Estimated by a model fitted to DFT

A vacancy of C next to interstitial Na in 4H-SiC was studied in ML-estimated HSE06, where its pair binding energy at total charge 0 equals 1.9 eV.
Zr replacing a Hf atom next to interstitial Ni in monoclinic HfO2 (space group P21/c) was studied in ML-HSE06, where its charge-conserving binding energy for Zr_Hf(0) + Ni_i(0) → Zr_Hf–Ni_i(0) equals 0.11 eV.
The nearest-neighbour pair of the F_i defect and a single Li atom replacing Zr in monoclinic ZrO2 was studied in ML-predicted HSE06, where its binding energy for all-neutral constituents equals -0.63 eV.
A Mn interstitial beside a K interstitial in germanium was studied in ML-HSE06, where its binding energy (positive if they attract) (K_i(+1) + Mn_i(0) → K_i–Mn_i(+1)) equals 0.28 eV.
The interstitial Pt atom in charge state +2 in SnO (space group P4/nmm) (tetragonal) was studied in surrogate r2SCAN, where its migration barrier equals 1.15 eV.
Ni(i) [+2] in zinc-blende ZnSe was studied in ML-estimated r2SCAN, where its activation energy for migration equals 0.53 eV.
Within surrogate HSE06, a complex of F at an O site and Mo at a Ti site in rutile (TiO2) is found to have a binding energy (positive if they attract) (F_O(+1) + Mo_Ti(+1) → F_O–Mo_Ti(+2)) of -0.11 eV.
The Y_Al-Li_i pair in rhombohedral LaAlO3 (space group R-3c) was studied in estimated HSE06 (remark: shallow levels aren't counted), where its (+2/+1) level measured from the valence band maximum equals 0.21 eV.
Within surrogate HSE06, the K_Si-P_Si complex in diamond cubic Si (space group Fd-3m) is found to have a fixed-charge binding energy for K_Si(-2) + P_Si(+1) → K_Si–P_Si(-1) of 1.74 eV.
Within ML-estimated HSE06, vanadium in an interstitial position complexed with La substituting for Al in θ-Al2O3 (space group C2/m) is found to have a binding energy (positive if they attract) (La_Al(0) + vanadium_i(0) → La_Al–vanadium_i(0)) of 0.43 eV.
Hf on Ga's site next to interstitial K in beta-Ga2O3 (space group C2/m) was studied in ML-estimated HSE06, where its binding energy with the Fermi level at the host's own trapped hole's level equals -0.34 eV.
The -2 state of Ge on interstitial sites in BN (space group F-43m) (zinc-blende) was studied in ML-predicted r2SCAN, where its diffusion barrier equals 2.4 eV.
Cl in place of one N atom beside C substituting for N in Si2N2O (space group Cmc21) was studied in ML-predicted HSE06, where its neutral binding energy equals 1.7 eV.
Within surrogate HSE06, O at an interstitial site and the P vacancy side by side in zinc-blende InP (remark: shallow levels aren't counted) is found to have a +1/-1 thermodynamic level below the CBM of 0.18 eV.
Within ML-estimated HSE06, a vacancy left by a missing As atom as a nearest neighbour of a single As atom replacing Ga in zinc-blende GaAs is found to have an energy gain upon As_Ga(+1) + v_As(-1) → As_Ga–v_As(0) of 1.47 eV.
Interstitial As atoms, q = -1 in C (diamond-cubic) was studied in ML-r2SCAN, where its long-range migration barrier equals 5.17 eV.
A nearest-neighbor pair of a Re atom occupying a Cu site and Nb replacing a Cu atom in cuprite Cu2O was studied in ML-HSE06, where its pair binding energy at total charge +3 equals -0.74 eV.
A nearest-neighbor pair of a K interstitial and Na replacing a W atom in 2H-WSe2 was studied in estimated HSE06, where its binding energy (positive if they attract) (between neutral defects) equals 1.98 eV.
The I_O-V_O pair carrying total charge +1 in ZrSiO4 (space group I41/amd) (zircon-type) was studied in surrogate HSE06, where its migration barrier equals 4.35 eV.
Within surrogate HSE06, a complex of an As atom occupying a Sr site and a Sr vacancy in tetragonal SrTiO3 (space group I4/mcm) is found to have a complex binding energy, As_Sr(+3) + v_Sr(-2) → As_Sr–v_Sr(+1) of 0.47 eV.
In on O's site next to P on Zn's site in InGaZnO4 (space group P2/m) (an ordered alloy) was studied in ML-estimated HSE06 (remark: shallow levels aren't counted), where its transition level above valence band (+2/0) equals 2.53 eV.
The N_O-Sc_Si complex in α-quartz SiO2 (space group P3221) was studied in ML-HSE06 (remark: shallow levels aren't counted), where its E(-1/-2) − E_VBM equals 5.22 eV.
Within surrogate r2SCAN, As_i^+3 in GeO2 (space group P42/mnm) (rutile) is found to have an energy barrier for diffusion (excluding formation) of 1.88 eV.
Within surrogate HSE06, the 1NN complex of the Ga-on-Y substitution with S substituting for O in cubic Y2O3 is found to have a binding energy (positive if they attract) (Ga_Y(0) + S_O(+4) → Ga_Y–S_O(+4)) of 2.18 eV.
Within surrogate HSE06, Br substituting for O adjacent to Be substituting for Si in HfSiO4 (space group I41/amd) (remark: shallow levels aren't counted) is found to have a thermodynamic charge transition level (0/-1) from the valence band of 1.85 eV.
Al occupying one Si site paired with Cd occupying one Si site at nearest-neighbour distance in β-Si3N4 was studied in ML-estimated HSE06, where its binding energy (positive if they attract) (Al_Si(0) + Cd_Si(0) → Al_Si–Cd_Si(0)) equals 0.41 eV.
As substituting for Mo and P on the S sublattice side by side in bulk 2H-MoS2 was studied in ML-HSE06, where its binding energy (positive if they attract) (As_Mo(0) + P_S(-1) → As_Mo–P_S(-1)) equals 0.42 eV.
Cu on the Si sublattice adjacent to a single Mg atom replacing Si in zinc-blende SiGe (an ordered alloy) was studied in ML-predicted HSE06 (remark: shallow levels aren't counted), where its position of the 0/-1 level above the VBM equals 0.19 eV.
One Cr atom in an interstitial position and a vacant In site on neighbouring sites in CuAu-type InGaAs2 (an ordered alloy) was studied in estimated HSE06, where its binding energy evaluated at the valence band's top equals 1.64 eV.
Within ML-estimated HSE06, a Fe_i interstitial beside a cobalt interstitial in A-type La2O3 (remark: shallow levels aren't counted) is found to have a +4/+3 charge-state transition energy above the VBM of 2.08 eV.
The H_i-H_i pair in rock-salt MgO was studied in ML-predicted HSE06 (remark: shallow levels aren't counted), where its transition level above valence band (0/-2) equals 5.98 eV.
Re substituting for Ga next to an extra, interstitial Cr atom in wurtzite GaN was studied in estimated HSE06 (remark: shallow levels aren't counted), where its ε(+6/+5) above the valence band maximum equals 0 eV.